Formula & Space group & Functional & Predicted E$_{gap}$ [eV] \\
\hline
Zn7CdGa16O32 & P-43m & ML-r2SCAN meta-GGA & 2.8 \\